NdNbAg2Se5 (P1); ML-r2SCAN+rVV10 (remark: 4f levels left out); estimated bandgap energy: 0.00 eV
SrPb3S4(01-12) surface (R-3m); ML-r2SCAN; surface energy per unit area: 0.34 J/m2
Cs3In(O2)3 (R32); ML-G0W0 with spin-orbit coupling; estimated bandgap energy: 5.11 eV
RaCa2As2(10-11) surface (P-3m1); ML-r2SCAN; IP: 3.38 eV
Cu5Mn2O10 (P-62m); ML-r2SCAN+U (remark: without LO-TO splitting); highest optical phonon frequency at Γ: 782 1/cm
NaSbI4(011) surface (P2/c); ML-r2SCAN+rVV10; IP: 6.27 eV
La5InAl5 (P-6m2); ML-r2SCAN; shear elastic modulus: 29.4 GPa
PdSe2O7 (Cmcm); ML-GW (G₀W₀@r2SCAN); estimated bandgap energy: 2.98 eV
TiTa2N3 (P63/mmc); ML-r2SCAN; plasma energy: 3.89 eV
YSi–H-terminated diamond(110) interface; ML-r2SCAN with HSE06 band edges (remark: this method failed a lab check); electron barrier height: 4.01 eV
Rb4Zr6CCl18 (C2/m), (10-1) surface; ML-r2SCAN+rVV10; IP: 4.24 eV
Nb2Rh2Ir2ZnIn (P-4m2); ML-r2SCAN; ΔEf: -0.48 eV/atom